# Neural-network predictions (not simulated directly)

tetragonal ordered Cd$_{0.75}$Zn$_{0.25}$Se (I$\bar{4}$2m), (0 0 1) facet by ML-DFT (r2SCAN) -> E$_{vac}$ − E$_{VBM}$ 5.74 eV
rhombohedral Tl$_{2}$Zn$_{5}$SnTe$_{5}$S$_{3}$ (R3m), (11$\bar{2}$0) facet by ML-DFT (r2SCAN) -> E$_{vac}$ − E$_{VBM}$ 5.27 eV
InTaS4 (P4122), (001) surface by ML-r²SCAN+rVV10 -> E$_{vac}$ − E$_{VBM}$ 6.19 eV
Cs2BaO2 (P-3m1), (0001) surface by ML-r²SCAN+rVV10 -> E$_{vac}$ − E$_{VBM}$ 1.42 eV
rhombohedral Ra$_{2}$P$_{2}$S$_{6}$ (R$\bar{3}$m), (01$\bar{1}$8) facet by ML-r²SCAN+rVV10 -> E$_{vac}$ − E$_{VBM}$ 5.52 eV
orthorhombic strontium cadmium arsenide (SrCdAs$_{4}$) (F222), (1 1 1) facet by ML-DFT (r2SCAN) -> E$_{vac}$ − E$_{VBM}$ 4.29 eV
tetragonal Na$_{2}$CdOF$_{2}$ (P4/nmm), (0 0 1) facet by ML-r²SCAN+rVV10 -> E$_{vac}$ − E$_{VBM}$ 3.82 eV
Mg5B5S3N5O2 (Pmc21), (010) surface by ML-DFT (r2SCAN) -> E$_{vac}$ − E$_{VBM}$ 5.23 eV
Mg4CdSe5 (I-4), (123) surface by ML-r²SCAN+rVV10 -> E$_{vac}$ − E$_{VBM}$ 6.41 eV
PbDyGaHfO6 (Pc), (010) surface by ML-DFT (r2SCAN) (remark: 4f levels left out) -> E$_{vac}$ − E$_{VBM}$ 5.94 eV
orthorhombic strontium magnesium sulfide (Sr$_{2}$MgS$_{3}$) (Pnma), (1 0 2) facet by ML-DFT (r2SCAN) -> E$_{vac}$ − E$_{VBM}$ 4.55 eV
monoclinic lanthanum neodymium gallium oxide (LaNdGa$_{2}$O$_{6}$) (P2$_{1}$/m), (0 1 3) facet by ML-DFT (r2SCAN) (remark: 4f levels left out) -> E$_{vac}$ − E$_{VBM}$ 6.35 eV
tetragonal sodium tantalum nitride (NaTaN$_{2}$) (I$\bar{4}$2d), (1 0 0) facet by ML-r²SCAN+rVV10 -> E$_{vac}$ − E$_{VBM}$ 3.57 eV
tetragonal zinc selenide (ZnSe) (P4$_{2}$/mnm), (1 0 0) facet by ML-DFT (r2SCAN) -> E$_{vac}$ − E$_{VBM}$ 6.10 eV
triclinic magnesium manganese oxide (Mg$_{13}$Mn$_{17}$O$_{48}$) (P$\bar{1}$), (0 0 1) facet by ML-r²SCAN+U+rVV10 -> E$_{vac}$ − E$_{VBM}$ 6.22 eV
triclinic As$_{2}$Te$_{3}$ (P$\bar{1}$), (0 0 1) facet by ML-r²SCAN+D4 -> E$_{vac}$ − E$_{VBM}$ 4.99 eV
LaY2ReIrN12 (R3m), (11-20) surface by ML-DFT (r2SCAN) -> E$_{vac}$ − E$_{VBM}$ 4.21 eV
orthorhombic potassium lithium protactinium telluride (KLiPaTe$_{3}$) (Cmcm), (1 3 0) facet by ML-r²SCAN+rVV10 -> E$_{vac}$ − E$_{VBM}$ 3.88 eV
monoclinic KLuMnWO$_{6}$ (P2$_{1}$), (0 0 1) facet by ML-r²SCAN+U -> E$_{vac}$ − E$_{VBM}$ 2.61 eV
MnRb3H5(110) surface (I4/mcm) by ML-DFT (r2SCAN) -> E$_{vac}$ − E$_{VBM}$ 3.72 eV
cubic GaPO$_{4}$ (P$\bar{4}$3m), (2 1 0) facet by ML-DFT (r2SCAN) -> E$_{vac}$ − E$_{VBM}$ 7.82 eV
Cu2GeS3 (Cc), (112) surface by ML-DFT (r2SCAN) -> E$_{vac}$ − E$_{VBM}$ 5.28 eV
orthorhombic sodium scandium fluoride (Na$_{2}$ScF$_{5}$) (Cmcm), (1 0 0) facet by ML-r²SCAN+rVV10 -> E$_{vac}$ − E$_{VBM}$ 7.97 eV
BaO (P63/mmc), (0001) surface by ML-DFT (r2SCAN) -> E$_{vac}$ − E$_{VBM}$ 3.09 eV
orthorhombic Ga$_{2}$P$_{3}$Se (Pbcn), (1 0 0) facet by ML-r²SCAN+rVV10 -> E$_{vac}$ − E$_{VBM}$ 5.56 eV
cubic Sr$_{3}$Al$_{2}$O$_{6}$, (1 0 0) facet by ML-DFT (r2SCAN) -> E$_{vac}$ − E$_{VBM}$ 4.07 eV
trigonal Mg$_{2}$TeI$_{2}$ (P$\bar{3}$m1), (0001) facet by ML-r²SCAN+rVV10 -> E$_{vac}$ − E$_{VBM}$ 5.78 eV
orthorhombic cesium zinc aluminum arsenide (CsZnAl$_{2}$As$_{3}$) (Ama2), (0 1 0) facet by ML-DFT (r2SCAN) -> E$_{vac}$ − E$_{VBM}$ 2.89 eV
CaCd2P2 (P-3m1), (10-11) surface by ML-DFT (r2SCAN) -> E$_{vac}$ − E$_{VBM}$ 4.07 eV
K2Li2TiSe4 (I-42m), (102) surface by ML-DFT (r2SCAN) -> E$_{vac}$ − E$_{VBM}$ 4.78 eV
trigonal K$_{6}$Se$_{2}$S (P$\bar{3}$), (3$\bar{2}$$\bar{1}$1) facet by ML-r²SCAN+rVV10 -> E$_{vac}$ − E$_{VBM}$ 3.03 eV
tetragonal Sc$_{2}$O$_{2}$Te (I4/mmm), (1 1 0) facet by ML-r²SCAN+rVV10 -> E$_{vac}$ − E$_{VBM}$ 4.42 eV